Estimated by a model fitted to DFT

A pair made of Zr-site Cd and an interstitial C atom in ordered Hf$_{0.5}$Zr$_{0.5}$O$_{2}$ (Pc) (an ordered alloy) was studied in ML-HSE, where its binding energy E$_{b}$ (E$_{F}$ at the CBM, energy cost of separating the pair) equals -0.12 eV.
A pair made of F-site Se and an interstitial Cu atom in fluorite CaF$_{2}$ was studied in ML-HSE, where its binding energy E$_{b}$ (Se$_\text{F}^{2+}$ + Cu$_\text{i}^{2+}$ ⇌ (Se$_\text{F}$-Cu$_\text{i}$)$^{4+}$, energy cost of separating the pair) equals -0.78 eV.
Within ML-predicted r²SCAN, vacancy-assisted diffusion of substitutional Mn on Si sites in Si (Fd$\bar{3}$m) (diamond-cubic, q = 0) is found to have a migration barrier of 1.36 eV.
Within estimated HSE, a pair made of Ga-site Mo and an interstitial N atom in beta-Ga$_{2}$O$_{3}$ (C2/m) is found to have a binding energy E$_{b}$ (Fermi level at the host's own trapped hole's level, energy cost of separating the pair) of -2.35 eV.
Within ML-estimated HSE, diffusion of interstitial He in Al$_{2}$O$_{3}$ (R$\bar{3}$c) (corundum, q = +2) is found to have a migration barrier of 2.91 eV.
Within estimated HSE, a pair made of Hf-site Al and Hf-site Nb in polar orthorhombic HfO$_{2}$ (Pca2$_{1}$) (remark: shallow levels aren't counted) is found to have a transition level (5-/4-) above E$_{v}$ of 5.91 eV.
A pair made of Zr-site Ga and an interstitial Na atom in monoclinic ZrO$_{2}$ was studied in ML-HSE (remark: shallow levels aren't counted), where its double donor level (+/2+) below E$_{c}$ equals 4.88 eV.
Within ML-estimated HSE, a pair made of an interstitial F atom and an interstitial Na atom in zinc blende GaP (F$\bar{4}$3m) is found to have a binding energy E$_{b}$ (E$_{F}$ at midgap, energy cost of separating the pair) of 0.64 eV.
F on C's site next to F on C's site in 4H-SiC (P63mc) was studied in ML-estimated HSE (remark: shallow levels aren't counted), where its acceptor level (-/0) below E$_{c}$ equals 0.03 eV.
A pair made of In-site Re and an interstitial Cr atom in cubic In$_{2}$O$_{3}$ was studied in estimated HSE, where its binding energy E$_{b}$ (Re$_\text{In}^{+}$ + Cr$_\text{i}^{0}$ ⇌ (Re$_\text{In}$-Cr$_\text{i}$)$^{+}$, energy cost of separating the pair) equals 0.92 eV.
Ti on Sc's site next to interstitial K in cubic Sc2O3 (Ia-3) was studied in ML-HSE (remark: shallow levels aren't counted), where its double donor level (+/2+) below E$_{c}$ equals 1.99 eV.
Interstitial Cr next to interstitial Cr in diamond-cubic Ge (Fd-3m) was studied in ML-HSE, where its binding energy E$_{b}$ (Cr$_\text{i}^{0}$ + Cr$_\text{i}^{+}$ ⇌ (Cr$_\text{i}$-Cr$_\text{i}$)$^{+}$, energy cost of separating the pair) equals 0.97 eV.
A pair made of In-site Cd and P-site F in zinc blende InP was studied in estimated HSE, where its binding energy E$_{b}$ (Cd$_\text{In}^{-}$ + F$_\text{P}^{0}$ ⇌ (Cd$_\text{In}$-F$_\text{P}$)$^{-}$, energy cost of separating the pair) equals 0.46 eV.
Within ML-estimated HSE, a pair made of a missing Zn atom and an interstitial Mn atom in zincite (ZnO) is found to have a binding energy E$_{b}$ (v$_\text{Zn}^{-}$ + Mn$_\text{i}^{2+}$ ⇌ (v$_\text{Zn}$-Mn$_\text{i}$)$^{+}$, energy cost of separating the pair) of 4.57 eV.
Within ML-estimated HSE, Ba on Si's site next to Ge on Si's site in β-Si3N4 (P63/m) is found to have a binding energy E$_{b}$ (E$_{F}$ at the CBM, energy cost of separating the pair) of -2.03 eV.
Ge on Si's site next to P on O's site in α-quartz SiO2 (P3221) was studied in estimated HSE, where its binding energy E$_{b}$ (Ge$_\text{Si}^{0}$ + P$_\text{O}^{+}$ ⇌ (Ge$_\text{Si}$-P$_\text{O}$)$^{+}$, energy cost of separating the pair) equals 0.81 eV.
A pair made of Si-site Mg and a missing Hf atom in zircon-type HfSiO$_{4}$ was studied in ML-predicted HSE, where its binding energy E$_{b}$ (Mg$_\text{Si}^{0}$ + v$_\text{Hf}^{+}$ ⇌ (Mg$_\text{Si}$-v$_\text{Hf}$)$^{+}$, energy cost of separating the pair) equals 2.28 eV.
Within ML-predicted HSE, a pair made of Ga-site Ca and Ga-site Zr in α-GaN is found to have a binding energy E$_{b}$ (Ca$_\text{Ga}^{0}$ + Zr$_\text{Ga}^{+}$ ⇌ (Ca$_\text{Ga}$-Zr$_\text{Ga}$)$^{+}$, energy cost of separating the pair) of 0.22 eV.
A pair made of N-site As and B-site Sn in zinc blende BN was studied in estimated HSE (remark: shallow levels aren't counted), where its transition level (-/+) above E$_{v}$ equals 4.73 eV.
Within ML-predicted HSE, a pair made of As-site O and an interstitial K atom in zinc blende GaAs (F$\bar{4}$3m) is found to have a binding energy E$_{b}$ (neutral defects, energy cost of separating the pair) of 1.35 eV.
A pair made of Te-site C and Zn-site Mo in sphalerite ZnTe was studied in ML-estimated HSE (remark: shallow levels aren't counted), where its transition level (-/+) below E$_{c}$ equals 2.13 eV.
Vacancy-assisted diffusion of substitutional F on Si sites in TiSi$_{2}$ (Fddd) (C54) was studied in ML-predicted r²SCAN, where its migration barrier equals 1.07 eV.
A pair made of an interstitial Li atom and an interstitial vanadium atom in molybdenite (MoS$_{2}$) (P6$_{3}$/mmc) was studied in estimated HSE (remark: shallow levels aren't counted), where its triple donor level (2+/3+) above E$_{v}$ equals 0.41 eV.
A pair made of Mg-site Hf and Mg-site Nb in rock salt MgO was studied in surrogate HSE, where its binding energy E$_{b}$ (E$_{F}$ at the VBM, energy cost of separating the pair) equals -2.3 eV.
Within surrogate HSE, Mo on W's site next to interstitial Co in 2H-WSe2 (P63/mmc) is found to have a binding energy E$_{b}$ (neutral defects, energy cost of separating the pair) of -0.09 eV.
Within surrogate HSE, a pair made of O-site F and O-site I in romarchite (SnO) is found to have a binding energy E$_{b}$ (F$_\text{O}^{+}$ + I$_\text{O}^{+}$ ⇌ (F$_\text{O}$-I$_\text{O}$)$^{2+}$, energy cost of separating the pair) of -0.03 eV.
Within ML-estimated HSE, F migration by the vacancy mechanism in TiO2 (P42/mnm) (rutile, on O's site, paired with a vacancy of O, charge +3) is found to have a migration barrier of 1.07 eV.
Within ML-predicted r²SCAN, Cl migration by the vacancy mechanism in AlN (P63mc) (wurtzite, on N's site, paired with a vacancy of N, charge +3) is found to have a migration barrier of 4.56 eV.
Within estimated HSE, a pair made of Si-site Be and Si-site In in zircon-type ZrSiO$_{4}$ is found to have a binding energy E$_{b}$ (Be$_\text{Si}^{+}$ + In$_\text{Si}^{0}$ ⇌ (Be$_\text{Si}$-In$_\text{Si}$)$^{+}$, energy cost of separating the pair) of 1.07 eV.
Within ML-estimated HSE, a pair made of La-site C and an interstitial Ni atom in hexagonal La$_{2}$O$_{3}$ (remark: shallow levels aren't counted) is found to have a transition level (3-/+) below E$_{c}$ of 1.46 eV.
A pair made of Si-site B and an interstitial Ni atom in zinc blende Si$_{0.5}$Ge$_{0.5}$ (an ordered alloy) was studied in estimated HSE, where its binding energy E$_{b}$ (E$_{F}$ at the CBM, energy cost of separating the pair) equals 0.19 eV.
B on Y's site next to Cu on Y's site in cubic Y2O3 (Ia-3) was studied in ML-predicted HSE, where its binding energy E$_{b}$ (B$_\text{Y}^{-}$ + Cu$_\text{Y}^{2-}$ ⇌ (B$_\text{Y}$-Cu$_\text{Y}$)$^{3-}$, energy cost of separating the pair) equals 0.24 eV.